Surrogate-model predictions

Formula, Space group, System, Theory, Remark, Result
3C-SiC, -, nearest-neighbour pair of an extra Be atom between lattice sites and substitutional Al on the C site, ML-predicted HSE06, -, "complex binding energy, Al_C(-1) + Be_i(+2) → Al_C–Be_i(+1) 2.03 eV"
wurtzite GaN, -, Ag-on-Ga substitution and an interstitial F atom on neighbouring sites, ML-HSE06, shallow levels aren't counted, thermodynamic 0/-1 level above the valence band 0.83 eV
low quartz (SiO2), -, interstitial O atom immediately neighbouring substitutional Al on the Si site, ML-predicted HSE06, shallow levels aren't counted, position of the 0/-1 level above the VBM 2.78 eV
cubic Y2O3, Ia-3, K at an interstitial site immediately neighbouring Zr occupying one Y site, ML-HSE06, shallow levels aren't counted, ε(+2/+1) above the valence band maximum 4.81 eV
"SiGe, ordered as zinc blende (the real alloy is random)", -, "Au interstitial, q = 0", estimated r2SCAN, -, long-range migration barrier 0.49 eV
bixbyite In2O3, Ia-3, nearest-neighbor pair of Sc on the In site and N in place of one O atom, ML-estimated HSE06, shallow levels aren't counted, transition level above valence band (+1/0) 1.82 eV
β-Si3N4, -, complex of substitutional Al on the Si site and Fe on the Si sublattice at nearest-neighbour separation, ML-estimated HSE06, -, binding energy at E_F = mid-gap -0.58 eV
"crystalline InGaZnO4, with Ga and Zn ordered in rows", -, 1NN complex of one Al atom in place of a host Zn atom with Li substituting for Ga, ML-estimated HSE06, -, binding energy (positive if they attract) (Al_Zn(+1) + Li_Ga(-2) → Al_Zn–Li_Ga(-1)) 0.87 eV
cassiterite (SnO2), -, interstitial Co beside substitutional As on the Sn sublattice, surrogate HSE06, -, binding energy for all-neutral constituents 1.28 eV
Al2O3, -, "-1 state of mobile interstitial N, corundum", surrogate HSE06, -, migration barrier 1.97 eV
monoclinic HfO2, P21/c, substitutional Si on the O sublattice next to Y at a Hf site, ML-estimated HSE06, -, charge-neutral pair binding energy 3.01 eV
cubic BN, -, Sr_B substitutional defect immediately neighbouring the B monovacancy, ML-HSE06, -, binding energy with pair and constituents neutral 3.61 eV